# Surrogate-model predictions

With ML-r²SCAN with spin–orbit coupling, we obtain for Tl2MgBr2Cl2 (P1) a valence-band spin-splitting constant of 0.1293 eV Å.
Calculations on BaZn6O(PO4)4 (R-3m) with ML-r²SCAN with spin–orbit coupling yield a valence-band spin-splitting constant of 0.0000 eV Å.
With ML-r²SCAN with spin–orbit coupling, we obtain for Sr2BeSb2 (Cmc21) a valence-band spin-splitting constant of 0.3238 eV Å.
With ML-r²SCAN with spin–orbit coupling, we obtain for YScGa8N10 (R3m) a valence-band spin-splitting constant of 0.0712 eV Å.
With ML-r²SCAN with spin–orbit coupling, we obtain for Ba6N3H2Br (P-3m1) a valence-band spin-splitting constant of 0.0000 eV Å.
With ML-r²SCAN with spin–orbit coupling, we obtain for LiGaGe2N4 (I-42m) a valence-band spin-splitting constant of 0.0516 eV Å.
Calculations on CsCaBe2(BO3)2F (P-31c) with ML-r²SCAN with spin–orbit coupling yield a valence-band spin-splitting constant of 0.0000 eV Å.
Calculations on C6H9NO7Te (P-1) with ML-r²SCAN with spin–orbit coupling yield a valence-band spin-splitting constant of 0.0000 eV Å.